Machine-learning estimates, not calculations

zinc-blende GaSb, Re interstitial carrying total charge 0 / ML-predicted r2SCAN / energy barrier for diffusion (excluding formation): 0.98 eV
fluorite CeO2, Be occupying one Ce site with the O vacancy as its nearest neighbour / ML-estimated HSE06 (remark: shallow levels aren't counted) / E_C − ε(0/-1): 0.37 eV
HfSiO4 (I41/amd), nearest-neighbor pair of a Fe atom at an interstitial site and a missing O atom / ML-predicted HSE06 / binding energy for E_F pinned at the conduction band's bottom: 0.83 eV
bulk 2H-WSe2, Cu_W substitution paired with a Cu_i interstitial / surrogate HSE06 / binding energy evaluated at the valence band's top: 0.34 eV
monoclinic HfO2, K on the Hf site beside Be substituting for Hf / surrogate HSE06 / binding energy (positive if they attract) (Be_Hf(-2) + K_Hf(-3) → Be_Hf–K_Hf(-5)): -0.23 eV
zinc-blende SiGe (F-43m), P on the Si site next to S in place of one Si atom, an ordered alloy / ML-estimated HSE06 / pair binding energy at total charge +1: 0.26 eV
In2O3 (Ia-3), Mo_int in the +3 charge state, bixbyite / surrogate HSE06 / energy barrier for diffusion (excluding formation): 1.79 eV
baddeleyite (ZrO2), N in place of one O atom paired with O at a Zr site / ML-predicted HSE06 / binding energy (attraction positive) for N_O(+2) + O_Zr(0) → N_O–O_Zr(+2): 2.67 eV
wurtzite GaN, vacancy on the N sublattice immediately neighbouring Y substituting for Ga / ML-estimated HSE06 / fixed-charge binding energy (q = +1): 0.46 eV
C (Fd-3m), interstitial Fe next to interstitial Ni / estimated HSE06 / binding energy (attraction positive) for Fe_i(0) + Ni_i(0) → Fe_i–Ni_i(0): 1.88 eV
zinc-blende GaAs, Te on As's site next to interstitial Ni / ML-HSE06 / energy released by the reaction Te_As(+1) + Ni_i(0) → Te_As–Ni_i(+1): 0.05 eV
wurtzite AlN (P63mc), Mn on Al's site next to interstitial H / estimated HSE06 (remark: shallow levels aren't counted) / E_C − ε(0/-2): 1.52 eV
germanium, interstitial Cr and Sn occupying one Ge site on neighbouring sites / surrogate HSE06 / binding energy of the pair in charge state +2: 0.07 eV
YOF, Zr_Y bound to a nearest-neighbour Y vacancy in the -2 charge state, rhombohedral / surrogate r2SCAN / energy barrier for diffusion (excluding formation): 3.27 eV
β-Si3N4, extra Na atom between lattice sites next to a single Na interstitial / ML-predicted HSE06 / binding energy with pair and constituents neutral: 2.4 eV
hexagonal La2O3, nearest-neighbour pair of the Mg-on-La substitution and the Cl interstitial / ML-HSE06 (remark: shallow levels aren't counted) / transition level above valence band (0/-1): 2.7 eV
Cu2O, +2 state of Fe in interstitial configuration, cuprite / ML-r2SCAN / migration barrier: 0.54 eV
crystalline InGaZnO4, with Ga and Zn ordered in rows, Zn monovacancy as a nearest neighbour of the B-on-Ga substitution / ML-estimated HSE06 (remark: shallow levels aren't counted) / transition level above valence band (+1/-1): 1.26 eV
α-Al2O3, Li_Al substitutional defect as a nearest neighbour of interstitial K / ML-HSE06 (remark: shallow levels aren't counted) / +2/+1 ionization level above the VBM: 0.34 eV
β-Ga2O3, Br_i with charge +3 / ML-estimated HSE06 / migration barrier: 0.78 eV
zinc-blende GaP (F-43m), nearest-neighbor pair of a Cl interstitial and a Sc_Ga substitution / ML-HSE06 / binding energy for Sc_Ga(0) + Cl_i(0) → Sc_Ga–Cl_i(0): 0.43 eV
Hf0.5Zr0.5O2 in hafnia's polar orthorhombic form, with Hf and Zr in alternate (001) planes, nearest-neighbour pair of the C-on-Hf substitution and the Si_Zr substitutional defect / ML-HSE06 (remark: shallow levels aren't counted) / transition level for -5/-6 relative to the VBM: 5.54 eV
quartz-type GeO2, Cl_O-Na_i complex / estimated HSE06 (remark: shallow levels aren't counted) / ε(+1/0) above the valence band maximum: 3.44 eV
diamond cubic Si (Fd-3m), Sc at a site normally held by Si and Li occupying one Si site on neighbouring sites / ML-estimated HSE06 / charge-conserving binding energy for Li_Si(0) + Sc_Si(0) → Li_Si–Sc_Si(0): 1.94 eV
2H-MoS2 (P63/mmc), Al on Mo's site next to Hf on Mo's site / surrogate HSE06 (remark: shallow levels aren't counted) / -2/-3 level below the conduction band minimum: 0.56 eV
4H-SiC (P63mc), pair made of vanadium incorporated on the Si sublattice and interstitial Mn / estimated HSE06 hybrid DFT (remark: shallow levels aren't counted) / transition level ε(+3/+2) measured from the VBM: 0.02 eV
tetragonal SrTiO3, Zr_Ti-V_Ti complex / surrogate HSE06 / pair binding energy (Zr_Ti(0) + v_Ti(-4) → Zr_Ti–v_Ti(-4)): -0.15 eV
rock-salt MgO, C on the O site beside a C atom occupying a Mg site / ML-estimated HSE06 (remark: shallow levels aren't counted) / energy of the +1/0 transition above the valence band top: 3 eV
rutile SnO2, complex of aluminum on the tin site and a Be_Sn substitution / ML-HSE06 (remark: shallow levels aren't counted) / transition level below conduction band (+2/+1): 2.84 eV
BN (F-43m), complex of a Hf_B substitution and an extra, interstitial Na atom / surrogate HSE06 / energy gain upon Hf_B(-1) + Na_i(+1) → Hf_B–Na_i(0): 2.04 eV
cubic InP (F-43m), interstitial N and the Cu_i defect side by side / ML-estimated HSE06 (remark: shallow levels aren't counted) / transition level above valence band (+2/+1): 0.16 eV
ZrSiO4, Br interstitial carrying total charge +1, zircon-type / estimated HSE06 / rate-limiting migration barrier: 0.29 eV